formula  space group  system  functional  formation enthalpy [eV]
O3SnTe4  P-43m  neutral O vacancy, O-rich  ML-r2SCAN meta-GGA  2.0
tetragonal Rb<sub>2</sub>NpO<sub>4</sub>  No. 139  neutral rubidium monovacancy, at the Rb-rich extreme  ML-r2SCAN+U  3.9
rhombohedral Zr<sub>4</sub>C<sub>3</sub>N  No. 166  neutral nitrogen monovacancy, at the N-rich extreme  ML-r2SCAN meta-GGA  3.3
rhombohedral Ca<sub>2</sub>LaN  No. 155  neutral nitrogen monovacancy, at the N-rich extreme  ML-r2SCAN meta-GGA  3.3
cubic Cu<sub>6</sub>GaO<sub>8</sub>  No. 225  neutral oxygen monovacancy, at the O-rich extreme  ML-r2SCAN meta-GGA  2.3
cubic CaCu<sub>3</sub>In<sub>4</sub>O<sub>12</sub>  No. 204  neutral indium monovacancy, at the In-rich extreme  ML-r2SCAN+U  7.6
tetragonal LaPdCuSi<sub>2</sub>  No. 119  neutral palladium monovacancy, at the Pd-rich extreme  ML-r2SCAN meta-GGA  2.1
tetragonal Sr<sub>2</sub>ZnFeSe<sub>3</sub>S  No. 129  neutral iron monovacancy, at the Fe-rich extreme  ML-r2SCAN meta-GGA  0.6
monoclinic Ti<sub>3</sub>Nb<sub>7</sub>O<sub>21</sub>  No. 12  neutral niobium monovacancy, at the Nb-rich extreme  ML-r2SCAN+U  2.3
tetragonal Sr<sub>6</sub>YSi<sub>8</sub>Bi<sub>8</sub>B<sub>7</sub>O<sub>46</sub>  No. 99  neutral bismuth monovacancy, at the Bi-rich extreme  ML-r2SCAN meta-GGA  6.1
ScAs  P63/mmc  neutral Sc vacancy, Sc-rich  ML-r2SCAN meta-GGA  5.2
B2Nb5Zn  I4/mcm  neutral vacant B site, B-rich regime  ML-r2SCAN meta-GGA  3.3
Fe5Zn4  Cmc21  neutral Fe vacancy, Fe-rich  ML-r2SCAN meta-GGA  1.0
tetragonal Cd<sub>2</sub>GeSe<sub>4</sub>  No. 121  neutral selenium monovacancy, at the Se-rich extreme  ML-HSE06 hybrid DFT  2.0
monoclinic SrHf<sub>2</sub>O<sub>4</sub>·2H<sub>2</sub>O  No. 14  neutral oxygen monovacancy, at the O-rich extreme  ML-r2SCAN+rVV10  4.4
tetragonal Ga<sub>2</sub>Mg  No. 139  neutral magnesium monovacancy, at the Mg-rich extreme  ML-r2SCAN meta-GGA  0.6
cubic GaS  No. 225  neutral sulfur monovacancy, at the S-rich extreme  ML-r2SCAN+rVV10  1.6
Mg2HgSnTe3Se  Cm  neutral Se-site vacancy, Se-rich regime  ML-r2SCAN+rVV10  2.7
cubic Cd<sub>2</sub>S<sub>5</sub>  No. 216  neutral cadmium monovacancy, at the Cd-rich extreme  ML-r2SCAN meta-GGA  2.5
RuP2  P63/mmc  neutral Ru vacancy, Ru-rich  ML-r2SCAN meta-GGA  3.9
Y4SiCO10  P1  neutral O vacancy, O-rich  ML-r2SCAN meta-GGA  4.6
RbRh5S8  C2/m  neutral Rb vacancy, Rb-rich  ML-r2SCAN meta-GGA  2.7
BaTaN2  P4/nmm  neutral N vacancy, N-rich  ML-r2SCAN meta-GGA  3.4
monoclinic TlTi<sub>6</sub>V<sub>3</sub>S<sub>18</sub>  No. 12  neutral titanium monovacancy, at the Ti-rich extreme  ML-r2SCAN meta-GGA  5.9